1. ScNiCu [Imm2]: ML-DFT (r2SCAN) ε2 at 1.5 eV excluding the intraband (Drude) term 22.3
2. trigonal Ta2CTeS [P3m1, No. 156]: ML-r²SCAN+rVV10 ε2 at 1.5 eV excluding the intraband (Drude) term 15.5
3. Ag5Au2Cd [I4/mcm]: ML-DFT (r2SCAN) ε2 at 1.5 eV excluding the intraband (Drude) term 5.40
4. Ba2Y3Al5Sn [P-6m2]: ML-DFT (r2SCAN) ε2 at 1.5 eV excluding the intraband (Drude) term 25.2
5. rhombohedral Ti7SiNi7Mo9 [R-3m, No. 166]: ML-DFT (r2SCAN) ε2 at 1.5 eV excluding the intraband (Drude) term 41.3
6. PtTaPd6 [P6/mmm]: ML-DFT (r2SCAN) ε2 at 1.5 eV excluding the intraband (Drude) term 37.2
7. HfMn2Hg [P4/mmm]: ML-DFT (r2SCAN) ε2 at 1.5 eV excluding the intraband (Drude) term 24.7
8. monoclinic V4Ga2Te5C2 [C2/m, No. 12]: ML-DFT (r2SCAN) ε2 at 1.5 eV excluding the intraband (Drude) term 15.5
9. rhombohedral NdNbMn4 [R3m, No. 160]: ML-DFT (r2SCAN) ε2 at 1.5 eV excluding the intraband (Drude) term 30.0
10. orthorhombic Zr2RuGa2 [Imma, No. 74]: ML-DFT (r2SCAN) ε2 at 1.5 eV excluding the intraband (Drude) term 23.5
11. orthorhombic In13Ga3 [Amm2, No. 38]: ML-DFT (r2SCAN) ε2 at 1.5 eV excluding the intraband (Drude) term 34.1
12. HfAl2Zn3CuRh [C2/m]: ML-r²SCAN+rVV10 ε2 at 1.5 eV excluding the intraband (Drude) term 25.3
13. tetragonal Hf3Ti2Ag5Rh10 [P4mm, No. 99]: ML-DFT (r2SCAN) ε2 at 1.5 eV excluding the intraband (Drude) term 29.6
14. tetragonal CaHf2F3 [P4/mmm, No. 123]: ML-DFT (r2SCAN) ε2 at 1.5 eV excluding the intraband (Drude) term 5.30
15. KHf2S4 [Pmmn]: ML-DFT (r2SCAN) ε2 at 1.5 eV excluding the intraband (Drude) term 0.169
16. Hf4SiAs3 [P-3m1]: ML-DFT (r2SCAN) ε2 at 1.5 eV excluding the intraband (Drude) term 22.4